Machine-learning estimates, not calculations

Q: What does ML-estimated r²SCAN give for N migration by the interstitial mechanism in SiC (space group P63mc) (4H, charge +1)?
A: The migration barrier is 2.46 eV.